Machine-learning estimates, not calculations

hexagonal Ru (0001) deposited on rhombohedral TlSbTe<sub>2</sub> (01-12) / ML-estimated r2SCAN+rVV10 (remark: this method failed a lab check: work of separation) / separation work 2.1 J/m²
Pm-3m HfRu(110) on Fdd2 Ba3P4(100) / ML-estimated r2SCAN+rVV10 (remark: this method failed a lab check: work of separation) / separation work 2.31 J/m²
cubic PdCu<sub>3</sub> (100) deposited on cubic ZnS (100) / ML-estimated r2SCAN+rVV10 (remark: this method failed a lab check: work of separation) / separation work 1.64 J/m²
I4/mcm Pt3Ge(211) on Pnma Nb2C(100) / ML-estimated r2SCAN+rVV10 / separation work 4.23 J/m²
half-Heusler TmNiSb (110) deposited on half-Heusler HoNiSb (110) / ML-estimated r2SCAN+rVV10 / separation work 2.86 J/m²
α-Co<sub>2</sub>Si (100) deposited on tetragonal Ta<sub>5</sub>Si<sub>3</sub> (110) / ML-estimated r2SCAN+rVV10 / separation work 5.44 J/m²
hexagonal HfB<sub>2</sub> (0001) deposited on rhombohedral Ba<sub>3</sub>Nb<sub>2</sub>O<sub>8</sub> (01-12) / ML-estimated r2SCAN+rVV10 (remark: this method failed a lab check: work of separation) / separation work 1.5 J/m²
γ-Ni (111) deposited on trigonal La<sub>2</sub>O<sub>2</sub>S (01-11) / ML-estimated r2SCAN+rVV10 (remark: this method failed a lab check: work of separation) / separation work 1.32 J/m²
CsCl-type TiRe (100) deposited on trirutile MgSb<sub>2</sub>O<sub>6</sub> (001) / ML-estimated r2SCAN+rVV10 (remark: this method failed a lab check: work of separation) / separation work 4.8 J/m²
cubic Pd<sub>3</sub>Sn (100) deposited on spinel ZnRh<sub>2</sub>O<sub>4</sub> (100) / ML-estimated r2SCAN+rVV10 (remark: this method failed a lab check: work of separation) / separation work 1.98 J/m²
tetragonal FePt (101) deposited on Cu3Au-type VIr<sub>3</sub> (111) / ML-estimated r2SCAN+rVV10 / separation work 4.9 J/m²
orthorhombic Zr<sub>3</sub>AlN (001) deposited on orthorhombic Ag<sub>3</sub>Sn (001) / ML-estimated r2SCAN+rVV10 / separation work 2.28 J/m²
α-Ti<sub>3</sub>SiC<sub>2</sub> (0001) deposited on rhombohedral CuInO<sub>2</sub> (11-20) / ML-estimated r2SCAN+rVV10 (remark: this method failed a lab check: work of separation) / separation work 4.31 J/m²
B2 HoHg (110) deposited on orthorhombic ZnCl<sub>2</sub> (010) / ML-estimated r2SCAN+rVV10 (remark: this method failed a lab check: work of separation) / separation work 1.5 J/m²
Fm-3m Cu(100) on Fm-3m Ni(111) / ML-estimated r2SCAN+rVV10 / separation work 3.79 J/m²
face-centered cubic Pd (111) deposited on rhombohedral HgIn (10-14) / ML-estimated r2SCAN+rVV10 / separation work 2.82 J/m²
Co(0001) on BaF2(110) (fluorite structure) / ML-estimated r2SCAN+rVV10 (remark: this method failed a lab check: a work of adhesion's change between two substrates) / ideal work of separation (W<sub>sep</sub>) 0.44 J/m²
monoclinic NbTe<sub>2</sub> (20-1) deposited on δ-TaNi<sub>3</sub> (010) / ML-estimated r2SCAN+rVV10 / separation work 2.2 J/m²
orthorhombic ZrSi (001) deposited on B2 NdZn (110) / ML-estimated r2SCAN+rVV10 / separation work 2.48 J/m²
Fm-3m YB12(100) on Fm-3m Cs2SnCl6(100) / ML-estimated r2SCAN+rVV10 (remark: this method failed a lab check: work of separation) / separation work 0.28 J/m²
B1 HoAs (100) deposited on orthorhombic CaZrO<sub>3</sub> (010) / ML-estimated r2SCAN+rVV10 (remark: this method failed a lab check: work of separation) / separation work 1.77 J/m²
hexagonal Sr (10-11) deposited on hexagonal TiSe (10-10) / ML-estimated r2SCAN+rVV10 / separation work 1.14 J/m²
trigonal Li<sub>2</sub>ZrF<sub>6</sub> (20-21) deposited on orthorhombic SrCaSn (100) / ML-estimated r2SCAN+rVV10 / separation work 0.31 J/m²
hexagonal Co (0001) deposited on rhombohedral RbSmS<sub>2</sub> (0001) / ML-estimated r2SCAN+rVV10 (remark: this method failed a lab check: work of separation) / separation work 0.36 J/m²